Crystal	Method	Remark	ε(0)
amorphous Sb32Ge14S47Te7	ML-r2SCAN	a learned potential made the glass	18.4
melt-quenched amorphous bismuth-arsenic-selenium (19 at.% Bi, 6 at.% As and 75 at.% Se)	ML-r2SCAN	a learned potential made the glass	17.8
amorphous Zn42Sn36As22 oxide	ML-r2SCAN	a learned potential made the glass	13.1
melt-quenched amorphous Zr19.8La16.2O64	ML-r2SCAN	a learned potential made the glass	24.7
amorphous Ge41In34Si16Sn9 oxide	ML-r2SCAN	a learned potential made the glass	10.1
amorphous Zn43Si27W22Te8 oxide	ML-r2SCAN	a learned potential made the glass	9.2
melt-quenched amorphous Ta20.1Ga10.9Ti2O60.4N6.7	ML-r2SCAN	a learned potential made the glass	16.8
amorphous Al22P9Se69	ML-r2SCAN	a learned potential made the glass	9.0
melt-quenched amorphous (Si0.74Zr0.15Ti0.11)O2	ML-r2SCAN	a learned potential made the glass	5.83
melt-quenched amorphous Si27.1Y8.7Al1.9O46.7N15.6	ML-r2SCAN	a learned potential made the glass	8.5
melt-quenched amorphous Al13.4In9.3Sn8.9Zr5.6O62.9	ML-r2SCAN	a learned potential made the glass	14.1
melt-quenched amorphous Al27.3Si14O38.2N20.5	ML-r2SCAN	a learned potential made the glass	8.4
amorphous Hf39Ta32Si29 oxide	ML-r2SCAN	a learned potential made the glass	12.1
amorphous Ge58Al24In18 oxide	ML-r2SCAN	a learned potential made the glass	9.1
melt-quenched amorphous Al20.2Zr13.2Ge3.3O63.3	ML-r2SCAN	a learned potential made the glass	13.6
melt-quenched amorphous Ni4H (2.230 g/cc)	ML-r2SCAN	a learned potential made the glass	15.0
amorphous In74Sn24Ga2 oxide	ML-r2SCAN	a learned potential made the glass	15.8
melt-quenched amorphous Al27.3Hf12.9O46.1N13.8	ML-r2SCAN	a learned potential made the glass	13.0
melt-quenched amorphous Si23.7B6.9Zn5.8O63.6	ML-r2SCAN	a learned potential made the glass	4.62
amorphous Bi67Ir18Al15 oxide	ML-r2SCAN	a learned potential made the glass	22.1
melt-quenched amorphous SiB2.25C21.75 (3.424 g/cc)	ML-r2SCAN	a learned potential made the glass	11.3
melt-quenched amorphous Ta18.2Hf7.3Si4.8O69.7	ML-r2SCAN	a learned potential made the glass	14.5
melt-quenched amorphous Sn29.2Zr9.2O30.8N30.8	ML-r2SCAN	a learned potential made the glass	23.4
melt-quenched amorphous Ge23.6Ga8.3Te2.8O65.3	ML-r2SCAN	a learned potential made the glass	7.5
melt-quenched amorphous Nb22.2In3.7Ge3.4Mg1.5O69.2	ML-r2SCAN	a learned potential made the glass	19.3
amorphous Sc58Zr22Fe15P5 oxide	ML-r2SCAN	a learned potential made the glass	19.4
melt-quenched amorphous Si23.6P7.4Y1.3O67.7	ML-r2SCAN	a learned potential made the glass	4.31
amorphous Ge37Sb15In4Se44	ML-r2SCAN	a learned potential made the glass	24.3
melt-quenched amorphous silver-tantalum-antimony-selenium (36 at.% Ag, 31 at.% Ta, 20 at.% Sb and 13 at.% Se)	ML-r2SCAN	a learned potential made the glass	21.8
melt-quenched amorphous Nb21.9Bi9.4O68.8	ML-r2SCAN	a learned potential made the glass	27.1
amorphous Si64B36 oxynitride with 10% N	ML-r2SCAN	a learned potential made the glass	3.90
melt-quenched amorphous In25.9Sn6.9W3.6O63.6	ML-r2SCAN	a learned potential made the glass	16.6